Estimates, from a fitted model

# ML-estimated characteristic Debye temperature [kelvin]; ML-estimated thermal conductivity [W/(m K)]; ML-estimated incompressibility [GPa]
Sr2Cu2Ni(GeO)2 [I4/mmm], 300, 16.7, 80
Hf3In18Al18Pt, 250, 17.6, 76
VSn2P3, 310, 7.6, 67
Ba₂Eu(BO₃)₂Cl, 320, 2.79, 71
MgIrPtO6, 450, 13.9, 190
TbNdGePd, 230, 5.1, 78
BeFe₅As₃, 340, 3.62, 140
Ag₃Mg₂SbO₆, 360, 3.60, 120